Output of a DFT surrogate for real and hypothetical materials (not first-principles results).

[ML-HSE06 with spin–orbit coupling] Al0.375Ga0.625As/Al0.625Ga0.375As0.5625P0.4375 on GaAs(001) (remark: this method failed a lab check): CBO (second layer − the first layer) = -0.22 eV
[ML-DFT-r2SCAN] Ba3Ca2In4As6 in Pmma: modulus of rigidity = 26.4 GPa
[ML-r2SCAN+rVV10] stack of two KC3H3O3 monolayers (remark: this method failed a lab check): interfacial work of separation = 0.223 J m⁻²
[ML-r2SCAN+rVV10] non-crystalline Hf20Sb35Te45 (at.%) (remark: a learned potential made the glass): Young's modulus of elasticity = 31.4 GPa
[ML-r2SCAN+rVV10] film of P-3m1 MgI2 (0001) on Fm-3m Cu (100), fit 2 (remark: this method failed a lab check): separation work = 0.53 J m⁻²
[an ML model of the study of adsorption in HSE06+D4 (starting from r2SCAN+rVV10's structures)] (01-1)-oriented Si4Ge2As4P2O21 surface in P1: energy of adsorption of CO from the D4-corrected HSE06 hybrid functional = -0.60 eV
[ML-DFT-r2SCAN] FeCo47As23B in Pm: predicted energy band gap = 0.00 eV
[ML-r2SCAN+U] (10-10)-oriented CuBe2AlO4 surface in P-3m1: ionization potential (IP) = 4.88 eV
[ML-r2SCAN+rVV10] BeAl2O4 (101)–Rh (001) interface (remark: this method failed a lab check): ideal work of separation (W_sep) = 1.67 J m⁻²
[ML-r2SCAN+rVV10] AgMg2AlTe4 in I-4: conduction-band effective mass = 0.209 m_0
[ML-r2SCAN+rVV10] (001)-oriented Sm3BiO2 surface in I4/mmm: electron work function = 3.10 eV
[ML-r2SCAN+rVV10] KRbLi4V2O8 in P1: conduction-band effective mass = 15.2 m_0
[ML-DFT-r2SCAN] NbCdAsIr2O7 in R3m: predicted energy band gap = 0.31 eV
[ML-DFT-r2SCAN] GdTeF in P4/nmm, neutral Te vacancy (V_Te), Te-rich limit: defect formation enthalpy ΔHf = 2.89 eV
[ML-DFT-r2SCAN] amorphous Cu53Al30Si17 oxide (remark: a learned potential made the glass): formation energy per atom = -2.39 eV/atom
[ML-HSE06 with spin–orbit coupling] ZnCdSe (50% Zn)/MgSeTe (50% Te), (001) orientation, at the in-plane lattice constant of InP0.75Sb0.25 (remark: this method failed a lab check): VBO (first layer − the second layer) = 0.07 eV
[ML-DFT-r2SCAN] Cs2Ni2W3O12 in P2_13: hole effective mass mp* = 26.2 m_0
[ML-DFT-r2SCAN] NaGd2O2 in I4/mmm: compression modulus = 32.9 GPa
[ML-DFT-r2SCAN] (110)-oriented Ti2Ru5Ga9 surface in I4/mmm: surface energy = 1.53 J m⁻²
[ML-DFT-r2SCAN] Sr3Zn3InAg2Au6 in P4mm: compression modulus = 70 GPa
[ML-HSE06 with spin–orbit coupling] CdSe/AlAsSb (31.25% Sb), (001) orientation, at the in-plane lattice constant of InP (remark: this method failed a lab check): CBO (second layer − the first layer) = 0.99 eV
[ML-DFT-r2SCAN] (001)-oriented TeOH2 surface in P2_1, from the bulk band edges: ionization potential (IP) = 5.74 eV
[ML-HSE06 with spin–orbit coupling] InGaAs (81.25% In)/InAlP (93.75% In), (110) orientation, at the in-plane lattice constant of GaSb (remark: this method failed a lab check): VBO (first layer − the second layer) = 0.32 eV
[ML-DFT-r2SCAN] (010)-oriented IrCdIn surface in C2/c: surface energy = 1.09 J m⁻²